{"compound": "glassy arsenic-antimony-tellurium-selenium (34 at.% As, 20 at.% Sb, 36 at.% Te and 10 at.% Se)", "method": "ML-r2SCAN+rVV10", "remark": "a learned potential made the glass", "density [g/cm³]": 5.46}